Learned estimates of DFT results for possibly hypothetical materials (not calculations):

orthorhombic Bi2GeO5 (Pnma), at 300 kelvin by ML-r²SCAN -> phononic part of the thermal conductivity 1.57 W/(m·K)
monoclinic Ca-Rh-Ag compound Ca2RhAg (P2_1/m) by ML-r²SCAN -> 400–700 nm absorption cross section per volume of a sphere in water in the small-particle limit 23.4 μm²/μm³
monoclinic cesium sodium yttrium chloride (CsNaYCl5) (C2/c) by ML-r²SCAN+rVV10 -> crystal binding energy relative to isolated atoms 4.09 eV atom⁻¹
Al3Sn3B4Se2S7 (C2/c) by ML-r²SCAN+rVV10 -> crystal binding energy relative to isolated atoms 4.66 eV atom⁻¹
cubic Y-Fe-Ni-In compound YFeNiIn (F-43m) by ML-r²SCAN -> wavelength of the reflectance dip 475 nm
monoclinic Ta-Nb-Re compound Ta4Nb4Re (C2/m) by ML-r²SCAN -> formation energy per atom including spin-orbit coupling -0.10 eV atom⁻¹
tetragonal silver aluminum fluoride (Ag5AlF8) (I-4), (110)-oriented surface, from the bulk band edges by ML-HSE -> electron affinity 4.94 eV
monoclinic calcium iron vanadium oxide (Ca2FeVO7) (Cm) by ML-r²SCAN+U and HSE06 -> ionic dielectric constant 9.1
Y3Pt2AgIn3 (P-3m1) by ML-r²SCAN -> reflectivity for light of wavelength 450 nm 47.6 %
rhombohedral Co3Ge2O2 (R-3m) by ML-r²SCAN -> speed of longitudinal sound waves 5.66 km s⁻¹
tetragonal strontium zinc indium germanide (Sr2Zn3In4Ge) (P-4m2) by ML-r²SCAN -> reflectivity for light of wavelength 550 nm 58.7 %
triclinic C7H15NO4 (P1) by ML-r²SCAN -> maximum IR mode intensity 1640 km/mol
cubic titanium platinum antimonide (Ti6PtSb) (Pm-3) by ML-r²SCAN -> L* (CIELAB colour) 82.1
tetragonal KRb2SbBr6 (I-4m2) by ML-r²SCAN+rVV10 -> m* of holes parallel to the (001) plane 3.2 m_0
hexagonal manganese rhodium arsenide (MnRhAs) (P-62m) by ML-r²SCAN -> ε1 at 633 nm 4.7
orthorhombic scandium cadmium arsenide (Sc3CdAs) (Cmmm) by ML-r²SCAN -> product of bulk resistivity and mean free path (ρ0λ) along the optimal axis 24.3 ×10⁻¹⁶ Ω m²
Fe(110) on Nb-ended NbB2(0001) (aluminium diboride structure) by ML-r²SCAN+rVV10 -> equilibrium interfacial distance d0 2.22 Å
monoclinic calcium bismuth selenide (CaBi2Se4) (Pm) by ML-r²SCAN+rVV10 and r²SCAN -> wavenumber of the highest-lying longitudinal polar phonon 233 cm⁻¹
rhombohedral scandium silver antimonide (Sc2AgSb2) (R3m) by ML-r²SCAN+rVV10 -> density of states at the Fermi level 0.416 per eV per atom
triclinic yttrium hafnium tantalum oxide (YHfTaO6) (P1) by ML-r²SCAN -> elastic stiffness C44 89.6 GPa
Am4SBr6 (P63mc), at 300 K by ML-r²SCAN+rVV10 -> heat-carrier mean free path (median) 15.9 nm
orthorhombic SrNb3Co2B3N2 (Amm2) by ML-r²SCAN -> imaginary part of the dielectric constant due to interband transitions at 1.25 eV 28.4
tetragonal V-Sn compound V3Sn (I4/mmm) by ML-r²SCAN -> Poisson ratio 0.249
orthorhombic palladium gallium oxide (PdGa2O5) (Pnnm) by ML-r²SCAN -> h⁺ polaron binding energy 143 meV